## film of Al (100) [Fm3̄m] on SiO₂ (001) [I4̄2d]
ML-r2SCAN+rVV10 results
interface dipole: -2.31 eV

## film of TiSi (110) [Pnma] on ZnAl₂Se₄ (100) [I4̄]
ML-r2SCAN+rVV10 results
interface dipole: -1.17 eV

## film of La₂Zr₂O₇ (110) [Fd3̄m] on PbSe (110) [Fm3̄m]
ML-r2SCAN+rVV10 results
interface dipole: -0.70 eV

## film of NbRh₃ (110) [Pm3̄m] on ScVO₄ (101) [I4₁/amd]
ML-r2SCAN+rVV10 results
interface dipole: 0.41 eV

## film of TiS₃ (101̄) [P2₁/m] on AgInS₂ (101) [I4̄2d]
ML-r2SCAN+rVV10 results
interface dipole: -0.36 eV

## film of InSb (110) [F4̄3m] on HfSe₃ (001) [P2₁/m]
ML-r2SCAN+rVV10 results
interface dipole: -0.42 eV

## film of NaMgAs (001) [P4/nmm] on AgAlTe₂ (101) [I4̄2d]
ML-r2SCAN+rVV10 results
interface dipole: -1.62 eV

## film of ZnSe (110) [F4̄3m] on Au₂O₃ (110) [Fdd2]
ML-r2SCAN+rVV10 results
interface dipole: -0.83 eV

## film of GeTe (112̄0) [R3m] on PbZrO₃ (001) [Pbam]
ML-r2SCAN+rVV10 results
interface dipole: 1.35 eV

## film of CdTe (110) [F4̄3m] on CsICl₂ (011̄2) [R3̄m]
ML-r2SCAN+rVV10 results
interface dipole: 0.21 eV

## film of Ag₂BaSnS₄ (001) [I222] on KHgF₃ (100) [Pm3̄m], fit 4
ML-r2SCAN+rVV10 results
interface dipole: 0.25 eV

## Pm-3m LaCd(111) on R-3m B(10-11)
ML-r2SCAN+rVV10 results
interface dipole: -1.87 eV

## Fm-3m SrCl2(111) on Pnma GeSe(100)
ML-r2SCAN+rVV10 results
interface dipole: 0.07 eV

## F-43m ErNiSb(110) on Pna21 MgSiN2(100)
ML-r2SCAN+rVV10 results
interface dipole: -0.06 eV

## Pnnm Bi2O2S(021) on C2/m ZnV2O6(001)
ML-r2SCAN+rVV10 results
interface dipole: -0.77 eV

## Pm-3m Na3OCl(110) on P6322 BaAl2O4(0001)
ML-r2SCAN+rVV10 results
interface dipole: -1.92 eV

## film of Mo (110) [Im3̄m] on LaSeF (101̄2) [P6₃/mmc]
ML-r2SCAN+rVV10 results
interface dipole: 1.42 eV

## film of CaMg₂Sb₂ (0001) [P3̄m1] on SnO (001) [P4/nmm]
ML-r2SCAN+rVV10 results
interface dipole: 0.00 eV

## Pm-3m SrTl(110) on Pm-3m SrTiO3(100)
ML-r2SCAN+rVV10 results
interface dipole: -0.93 eV

## P4/mmm MnIr(101) on I4mm Pb2ZrTiO6(110) [perovskite (100)]
ML-r2SCAN+rVV10 results
interface dipole: 1.36 eV

## Fm-3m CoSi2(110) on P42/mnm RuIn3(100)
ML-r2SCAN+rVV10 results
interface dipole: 0.88 eV

## film of InGaO₃ (0001) [P6₃/mmc] on BP (111)A [F4̄3m], fit 2
ML-r2SCAN+rVV10 results
interface dipole: -0.51 eV

## film of BP (110) [F4̄3m] on KO (110) [Cmce]
ML-r2SCAN+rVV10 results
interface dipole: 3.28 eV

## film of TiB₂ (0001) [P6/mmm] on HfO₂ (010) [Pbca]
ML-r2SCAN+rVV10 results
interface dipole: 0.83 eV